Machine-learning estimates for materials that may not exist (not calculations):

ML-r2SCAN+rVV10 run on HfC(100) (Fm-3m) covered by WN(10-10) (P-6m2) (remark: this method failed a lab check) finished: W_sep = 1.82 J m⁻²
ML-r2SCAN run on Ti3Ni2In3 (P-62m) finished: bulk modulus B_0 = 124 GPa
ML-r2SCAN run on Ba2CuTe4 (P-4m2) finished: plasma energy = 4.58 eV
ML-r2SCAN run on SrCa2MgInPd3 (P4mm) finished: modulus of elasticity in shear = 19.7 GPa
ML-r2SCAN+rVV10 run on Tl2Ta4O11 (C2) finished: bulk modulus B_0 = 156 GPa
ML-r2SCAN+rVV10 run on glassy (TiO2)0.488(ZrO2)0.349(Al2O3)0.163 (remark: a learned potential made the glass) finished: Young's modulus of elasticity = 137 GPa
ML-r2SCAN run on InGaAs2(110)/Zr3Cu4Si2 interface finished: specific interfacial energy = 0.42 J m⁻²
ML-r2SCAN with HSE06 band edges run on Rh3AlO6 (R-3), Si incorporated on the Rh sublattice (Si_Rh) (remark: further charges may be stable) finished: donor level (+/0) above E_v = 2.38 eV
ML-r2SCAN+rVV10 run on Cu(111)/ML PdS2 junction finished: unrelaxed work of adhesion = 1.29 J m⁻²
ML-r2SCAN+rVV10 run on InGa3Cu4Se4 (P21) finished: estimated band gap = 0.00 eV
ML-r2SCAN+rVV10 with HSE06 band edges run on LaYO3(001) (Pnma)/CdSe(11-20) (P63mc) heterostructure finished: hole barrier from LaYO3 into CdSe = -0.98 eV
ML-r2SCAN+rVV10 run on Pb2Y2Te5 (P-3m1) (remark: without LO-TO splitting) finished: ω_max(Γ) = 170 1/cm
ML-HSE06 run on Ce4VSe2Br5 (C2/c) finished: estimated band gap = 1.64 eV
ML-r2SCAN+U run on Sr2ZnCrO5 (Pmc21), neutral O vacancy, O-rich finished: E_f = 3.85 eV
ML-HSE06 run on Ag6W3O8(TeO3)4 (C2/c), Nb on W's site (remark: further charges may be stable) finished: acceptor level (0/−) above E_v = 0.66 eV
ML-r2SCAN+rVV10 run on Fm-3m CoSi2(111) on R-3m BaGeF6(01-12) (remark: this method failed a lab check) finished: W_sep = 0.30 J m⁻²
ML-r2SCAN+rVV10 with HSE06 band edges run on Al(111) (Fm-3m) contact to RbCl(110) (Fm-3m) (remark: this method failed a lab check) finished: barrier height Φ_Bn = 2.21 eV
an ML model of a dielectric-dependent hybrid with spin–orbit coupling run on junction between PbSnO3 and KTaO3 (substrate: NdScO3(001)) (remark: this method failed a lab check) finished: electron barrier from PbSnO3 into KTaO3 = 0.03 eV
an ML model of a dielectric-dependent hybrid with spin–orbit coupling run on junction between β-Al0.25In0.25Ga1.5O3 and β-(AlxGa1−x)2O3 (x = 0.75) (substrate: β-Al1.25Ga0.75O3(001)) (remark: this method failed a lab check) finished: electron barrier from β-Al0.25In0.25Ga1.5O3 into β-Al1.5Ga0.5O3 = 1.47 eV
ML-r2SCAN run on Si(111)/VGe2 interface, with segregated P finished: specific interfacial energy = 0.98 J m⁻²
ML-r2SCAN run on Ba4ZrIn2Ru2O13 (P63/mmc), at 300 K finished: lattice thermal conductivity κ_pure of isotopically pure material = 2.75 W/m·K
ML-r2SCAN+rVV10 with HSE06 band edges run on ZnBeTe2 (I-42d), Zn-on-Te antisite defect (Zn_Te), in the growth that favours it most (remark: further charges may be stable) finished: formation energy for E_F in the middle of the band gap = 3.17 eV
ML-r2SCAN+rVV10 run on Zn2NI (Pbca), temperature: 300 finished: mean κ_lat at 300 K with no phonon–isotope scattering (r2SCAN phonon BTE) = 1.15 W/m·K
ML-r2SCAN+rVV10 run on amorphous W65Cu35 oxynitride with 33% N (remark: a learned potential made the glass) finished: Young's modulus of elasticity = 71 GPa